formula; symmetry; system; theory; remark; result
trigonal As2Te3 (arsenic telluride); P-31c; point defect As_i, growth conditions most conducive to defect formation; ML-r2SCAN with HSE06 band edges; further charges may be stable; formation energy (EF = Eg/2) 1.33 eV
trigonal Cu2BaGeS4; P3121; point defect Cu_i, growth conditions most conducive to defect formation; ML-r2SCAN with HSE06 band edges; further charges may be stable; formation energy (EF = Eg/2) 1.32 eV
Mg2Ge5N8; P21/m; Mg on Ge's site, in the growth that favours it most; ML-r2SCAN with HSE06 band edges; further charges may be stable; formation energy (EF = Eg/2) 2.56 eV
monoclinic TaMg2N3; Pm; point defect Ta_i, growth conditions most conducive to defect formation; ML-r2SCAN with HSE06 band edges; further charges may be stable; formation energy (EF = Eg/2) 3.82 eV
tetragonal Al2ZnGeN4; I-42m; point defect Mn_Ge; an ML model of the study of a defect (r2SCAN, against HSE06's band edges); further charges may be stable; defect formation energy at mid-gap under the most favorable growth conditions 1.66 eV
YBiO3; Pnma; Fe on Y's site, in the growth that favours it most; ML-r2SCAN with HSE06 band edges; further charges may be stable; formation energy (EF = Eg/2) 1.03 eV
orthorhombic MoCu2O4; Cmc21; point defect H_i; an ML model of the study of a defect (r2SCAN, against HSE06's band edges, with one trapped carrier's self-interaction removed); further charges may be stable; defect formation energy at mid-gap under the most favorable growth conditions 1.16 eV
triclinic GaBi25O39; P1; point defect Sn_Bi, growth conditions most conducive to defect formation; ML-r2SCAN with HSE06 band edges; further charges may be stable; formation energy (EF = Eg/2) 1.08 eV
orthorhombic Nd2BaS4; Pnma; point defect Se_S; an ML model of the study of a defect (r2SCAN+rVV10, against HSE06's band edges); further charges may be stable; defect formation energy at mid-gap under the most favorable growth conditions 0.26 eV
trigonal Bi2Cd2Ba; P-3m1; point defect v_Bi, growth conditions most conducive to defect formation; ML-r2SCAN+rVV10 with HSE06 band edges; further charges may be stable; formation energy (EF = Eg/2) 1.57 eV
H28C20Cl3O3; P21; Nb on H's site, in the growth that favours it most; ML-r2SCAN with HSE06 band edges; further charges may be stable; formation energy (EF = Eg/2) 5.31 eV
hexagonal Ta2Sr4O9; P63/m; point defect Ti_Ta, growth conditions most conducive to defect formation; ML-r2SCAN with HSE06 band edges; further charges may be stable; formation energy (EF = Eg/2) 0.07 eV
tetragonal HgAs2; P41212; point defect v_As, growth conditions most conducive to defect formation; ML-r2SCAN with HSE06 band edges; further charges may be stable; formation energy (EF = Eg/2) 1.26 eV
BaCaZnTe3; Pnma; Te vacancy, in the growth that favours it most; ML-r2SCAN+rVV10 with HSE06 band edges; further charges may be stable; formation energy (EF = Eg/2) 1.94 eV
monoclinic Cd3TlLuGeS9; P21/m; point defect S_Lu, growth conditions most conducive to defect formation; ML-r2SCAN with HSE06 band edges; further charges may be stable; formation energy (EF = Eg/2) 1.09 eV
monoclinic PbNaB5O9; P21/c; point defect v_B, growth conditions most conducive to defect formation; ML-r2SCAN with HSE06 band edges; further charges may be stable; formation energy (EF = Eg/2) 2.86 eV
monoclinic Mg4SrP8; C2/m; point defect v_Sr, growth conditions most conducive to defect formation; ML-r2SCAN with HSE06 band edges; further charges may be stable; formation energy (EF = Eg/2) 2.02 eV
Mg2C; Fm-3m; interstitial H, in the growth that favours it most; ML-r2SCAN with HSE06 band edges; further charges may be stable; formation energy (EF = Eg/2) 0.70 eV
monoclinic InVO4 (indium vanadate); P2/c; point defect Ge_V, growth conditions most conducive to defect formation; ML-r2SCAN with HSE06 band edges; further charges may be stable; formation energy (EF = Eg/2) 1.38 eV
ScSbSe3; P21/m; Sr on Sc's site, in the growth that favours it most; ML-r2SCAN+rVV10 with HSE06 band edges; further charges may be stable; formation energy (EF = Eg/2) 0.31 eV
hexagonal CeLaH2S2; P-6m2; point defect v_H, growth conditions most conducive to defect formation; ML-r2SCAN with HSE06 band edges; further charges may be stable; formation energy (EF = Eg/2) 0.09 eV
hexagonal WSe2 (tungsten diselenide); P63/mmc; point defect O_i; an ML model of the study of a defect (r2SCAN+rVV10, against HSE06's band edges); further charges may be stable; defect formation energy at mid-gap under the most favorable growth conditions 2.20 eV
DySbTe3; R3m; interstitial Dy, in the growth that favours it most; ML-r2SCAN+rVV10 with HSE06 band edges; further charges may be stable; formation energy (EF = Eg/2) 2.77 eV
monoclinic ZrTiO4 (zirconium titanate); P2/c; point defect Nb_Ti, growth conditions most conducive to defect formation; ML-r2SCAN with HSE06 band edges; further charges may be stable; formation energy (EF = Eg/2) -0.44 eV